About these data: all values are estimated by a machine-learned model of the named method and are neither calculated nor measured. Some random noise has been added.

For the relaxed separation energy per unit area of the TiN(001)/tungsten carbide-structured TaN(10-10) interface with O at a dose of 9.5e14 cm^-2 (remark: this method has passed no lab check, and failed one on pairs that react), ML-predicted r²SCAN+rVV10 yields about 0.6 J/m2.
With ML-predicted HSE, the binding energy (positive if they attract) (between neutral defects) for Pt_{Al}–Y_{Al} in alpha-Al2O3 is 1.11 eV.
Modelling VN (rock salt) on Si(110) with the Cl interstitial at the interface (remark: an idealized interface) with ML-predicted r²SCAN, one finds that the segregation energy (energy change on moving the dopant from inside the semiconductor to its most stable interface site) is -4.07 eV.
We report the ML-predicted r²SCAN+rVV10 work of separation after relaxation for the In(101)/Mo-terminated SrMoO$_{3}$(001) stack with B at a coverage of 1/2 ML between the layers (remark: this method has passed no lab check, and failed one on pairs that react) as 1.3 J/m2.
With the ML-predicted HSE functional, the pair binding energy (energy cost of separating the pair) for neutral pair from neutral constituents for a defect pair of As-site Si and Ga-site vanadium in cubic GaAs works out to about 1.0 eV.
With the ML-predicted r²SCAN+rVV10 functional, the relaxed work of separation for CoAl(110) on MgO(001) with 3.8e14 Cl atoms per square centimetre where the two meet (remark: this method failed a lab check: a work of adhesion's change between two substrates) works out to 0.7 J/m2.
In the ML-predicted r²SCAN description of W(110) bonded to SrO-terminated SrTiO$_{3}$(001) with Mg at an areal density of 4.9 nm^-2 in between (remark: not checked against measurements), the relaxed separation work (lower of the values for leaving the impurity on the film or on the substrate) is 1.3 J/m2.
For yttrium substituting for silicon paired with scandium substituting for silicon in zinc-blende Si0.5Ge0.5 (an ordered alloy), ML-predicted HSE gives the binding energy (positive if they attract) (between neutral defects) as 1.4 eV.
With exchange and correlation described by ML-predicted HSE, the interstitial trapping energy for the defect in diamond cubic Si made by adding interstitial Au to a vacant site bordered by four Sn in substitutional positions (remark: all defects neutral) is about 2.65 eV.
Estimated segregation energy (minimum dopant energy over interface sites minus its energy within the semiconductor) for the Al_i defect at the interface of SiGe(001) with an overlayer of Ta$_{2}$Si (CuAl2 type) (remark: an idealized interface) (ML-predicted r²SCAN): -2.6 eV.
ML-predicted r²SCAN+rVV10 | an overlayer of Pt(111) on InTaO$_{4}$(-111) with an amount of P equivalent to 0.80 ML at the buried interface (remark: this method failed a lab check: a work of adhesion's change between two substrates) | relaxed interfacial work of separation | about 0.6 J/m2
We consider a pair made of a tantalum interstitial defect and a chromium interstitial defect in wurtzite AlN, for which the ML-predicted HSE binding energy of the complex for neutral pair from neutral constituents (positive if bound) is about 2.23 eV.
The binding energy (positive if they attract) (between neutral defects) obtained with ML-predicted HSE for zinc on a lattice site complexed with an interstitial iron atom (Zn_Ge–Fe_i) in Ge is 1.39 eV.
Question: For the Cu_i–Ta_i complex in antiferrodistortive strontium titanate, what is the binding energy (neutral pair from neutral constituents, energy released on pairing) in ML-predicted HSE? Answer: about 0.6 eV.
Entry for the Ba(110)/VC(110) boundary decorated with 5.5e14 atoms/cm² of Al (remark: this method has passed no lab check, and failed one on pairs that react): ML-predicted r²SCAN+rVV10 work of adhesion (energy per area to part the interface into relaxed surfaces, leaving the impurity where the energy is lower) = 2.1 J/m2.
ML-predicted r²SCAN relaxed work of separation (cost per unit area of detaching the film, with the impurity on the more favourable face) for La$_{2}$SiO$_{5}$(100) coated with Cu(111), with Mn impurities at 4.8e14 cm⁻² at the boundary (remark: not checked against measurements): 1.31 J/m2.
